# Estimates from a network trained on simulations (not simulated directly)

Calculations on a ThIr5(0001) contact to Ba2ZnBi2(110) with ML-r2SCAN+rVV10 with HSE06 band edges (remark: this method failed a lab check) yield an electron injection barrier of 0.20 eV.
Calculations on a cobalt aluminide (110) contact to antimony trisulfide (100) with ML-r2SCAN+rVV10 with HSE06 band edges (remark: this method failed a lab check) yield an electron injection barrier of 0.75 eV.
Calculations on a tungsten mononitride (10-10) contact to tungsten disulfide (0001) with ML-r2SCAN+rVV10 with HSE06 band edges (remark: this method failed a lab check) yield an electron injection barrier of 1.04 eV.
With ML-r2SCAN+rVV10 with HSE06 band edges, we obtain for Pm-3m ScRh3(100) on F-43m ZnS(100), fit 2 (remark: this method failed a lab check) an electron injection barrier of 1.75 eV.
With ML-r2SCAN+rVV10 with HSE06 band edges, we obtain for Fm-3m NbC(100) on Fm-3m CeO2(111) (remark: this method failed a lab check) an electron injection barrier of 0.77 eV.
Calculations on a nickel monoaluminide (110) contact to lanthanum fluorosulfide (001) with ML-r2SCAN+rVV10 with HSE06 band edges (remark: this method failed a lab check) yield an electron injection barrier of -0.16 eV.
With ML-r2SCAN+rVV10 with HSE06 band edges, we obtain for a copper(111) contact to hafnium disulfide (0001) (remark: this method failed a lab check) an electron injection barrier of 0.22 eV.
With ML-r2SCAN+rVV10 with HSE06 band edges, we obtain for a ditungsten carbide (101) contact to boron arsenate (100), coincidence cell 2 (remark: this method failed a lab check) an electron injection barrier of 1.94 eV.
With ML-r2SCAN+rVV10 with HSE06 band edges, we obtain for a Hf5Al3N(10-10) contact to Zr3GeO8(001) (remark: this method failed a lab check) an electron injection barrier of 1.16 eV.
With ML-r2SCAN+rVV10 with HSE06 band edges, we obtain for a nickel(100) contact to Ag2BaSnSe4(100) (remark: this method failed a lab check) an electron injection barrier of 0.95 eV.
With ML-r2SCAN+rVV10 with HSE06 band edges, we obtain for a copper(111) contact to hexagonal silicon nitride (10-10) (remark: this method failed a lab check) an electron injection barrier of 3.98 eV.
Calculations on a pentamolybdenum trisilicide (100) contact to disilicon dinitride oxide (110) with ML-r2SCAN+rVV10 with HSE06 band edges (remark: this method failed a lab check) yield an electron injection barrier of 3.72 eV.